Typical ML-estimated electrical resistivity of KRu2As2: 80 μΩ cm
Typical ML-estimated Debye temperature of Cr3.2Au1.8: 241 K
Typical ML-estimated room-temperature thermal conductivity of chalcopyrite MgGeP2: 0.188 W/(cm K)